Formula, Symmetry, System, Functional, Remark, Result
SrCa3F8, "Cm, No. 8", temp. 300 K, ML-r²SCAN+U, -, κ_lat without phonon-isotope scattering 2.59 W/(m K)
Mg4RuAg3, "P4/mmm, No. 123", -, ML-r²SCAN, -, G 38.7 GPa
TmNiSb, F-43m, -, ML-r²SCANh, -, static relative permittivity 18.2
amorphous La70Si30 oxide, -, -, an ML model of a learned potential, -, dens. 5.32 g/cc
Mg10Zn3In3, "P-62m, No. 189", -, ML-r²SCAN, -, E_f -0.06 eV atom⁻¹
Li(110) on Mo2C(111) (ζ-Fe2N structure), -, -, ML-r²SCAN+rVV10, this method failed a lab check, separation work 2.37 J m-2
Sn2SiS6, Ibam, -, ML-r²SCAN+rVV10, -, average electron effective mass 0.62 m_0
a-Al2O3 covered by iridium trisilicide, -, -, ML-r²SCAN, a learned potential made the glass; this method failed a lab check, effective workfunction Φ_eff 4.10 eV
ScPt2CoC, "P4/mmm, No. 123", -, ML-r²SCAN, -, predicted band-gap energy 0.00 eV
SbVO(TeO3)2, "P2_1/c, No. 14", -, ML-r²SCAN+U, -, K0 30.1 GPa
Mn2Si6Ni, P-3m1, -, ML-r²SCAN, -, unscreened plasma frequency ωp from the r²SCAN functional 2.93 eV
Tl2UF8, "I4/mmm, No. 139", -, ML-r²SCAN, -, valence-band hole effective mass 2.27 m_0